Rough figures, taken from calculations and perturbed at random.

When a P-on-In antisite defect complexed with Sn replacing In (P$_\text{In}$–Sn$_\text{In}$) in indium(III) phosphide is treated with approximate r²SCAN, the transition level above valence band (+2/+1) is 0.58 eV.
For a vacancy of Si next to a vacancy of Si in 4H-SiC (P63mc) (remark: v_Si–v_Si(-2) can rearrange into a lower defect; v_Si–v_Si(-3) can rearrange into a lower defect; the host may rearrange around v_Si–v_Si(-3)), the transition level above valence band (-2/-3) at the approximate HSE level of theory is about 2.41 eV.
Within approximate PBE0, the transition level above valence band (0/-1) for Al replacing Si complexed with a vacant N site (Al$_\text{Si}$–Va$_\text{N}$) in beta-trisilicon tetranitride comes to 3.3 eV.
Turning to Sn on Ga's site next to a vacancy of Ga in beta-Ga2O3 (C2/m) (remark: Sn_Ga–v_Ga(+2) can rearrange into a lower defect; the host may rearrange around Sn_Ga–v_Ga(+2); Sn_Ga–v_Ga can rearrange into a lower defect), the approximate PBE0 transition level above valence band (+2/0) amounts to 2.18 eV.
We report the approximate PBE0 transition level above valence band (0/-1) for Ti on Al's site next to interstitial H in alpha-Al2O3 (R-3c) as 5.85 eV.
